These notes report only estimates from a machine-learned model of what the named methods would give, not calculations or measurements. Some random noise has been added.

For the binding energy (positive if they attract) (between neutral defects) of substitutional Ba next to F in an interstitial position (Ba$_{Si}$–F$_{i}$) in diamond cubic elemental silicon, ML-predicted HSE06 hybrid DFT yields 1.8 eV.
ML-predicted HSE06 hybrid DFT puts the binding energy of the complex (> 0 is attractive) for neutral pair from neutral constituents for an interstitial Ta atom paired with an interstitial O atom (Taᵢ–Oᵢ) in CuAu-I ordered InGaAs₂ (an ordered alloy) at 1.7 eV.
For CoAl(110) on LiAlO2(100) (γ-LiAlO2 type) with 4.2 N atoms per square nanometre trapped beneath the film (remark: this method failed a lab check: a work of adhesion's change between two substrates), the relaxed adhesion energy (work per area to split the interface, minimized over which surface keeps the impurity) expected from ML-predicted r2SCAN+rVV10 is 0.8 J/m².
Property: pair stabilization energy (energy saved by combining two neutral defects into a neutral complex); system: an added Fe atom on top of the layer in the first coordination shell of an extra Na atom on the monolayer in 1L-MoS2; ML-predicted HSE06 hybrid DFT value: about 1.06 eV.
System: the chlorine–palladium complex (Cl_Sb–Pd_i) in zinc-blende GaSb; functional: ML-predicted HSE06 hybrid DFT; binding energy of the complex (positive = bound) for neutral pair from neutral constituents: about 1.0 eV.
At the ML-predicted r2SCAN meta-GGA level, the bulk-to-interface segregation energy for the Ni2Ga3/Si(110) interface with the vanadium interstitial (remark: an idealized interface) is about -2.3 eV.
In this work, the association energy for neutral defects (positive = bound) for a defect pair of substitutional phosphorus on the tin site and a silver interstitial defect in α-SnO (P4/nmm) at the ML-predicted HSE06 hybrid DFT level is 1.0 eV.
Applied to the WC (WC type)/Ge(111) heterointerface hosting an interstitial Na atom (remark: an idealized interface), ML-predicted r2SCAN meta-GGA gives the bulk-to-interface transfer energy (dopant energy at the best interface site minus that in the semiconductor) as 0.50 eV.
Modelling the Bi-Pt pair (Bi_S–Ptᵢ) in 2H-moly disulfide with ML-predicted HSE06 hybrid DFT, one finds that the complex binding energy for neutral pair from neutral constituents (> 0 is attractive) is about 0.9 eV.
Checked the ML-predicted r2SCAN+rVV10 interfacial work of separation for TiN(001)/Si-terminated V3Si(111) (A15 type) with O impurities at 1.8e14 cm⁻² between film and substrate (remark: this method has passed no lab check, and failed one on pairs that react) and got 1.9 J/m².
